Output of a DFT surrogate for possibly hypothetical materials (not first-principles results)

When lanthanum phosphate (space group P6₂22) is calculated with ML-DFT (r2SCAN), the shear modulus of elasticity is 41 GPa.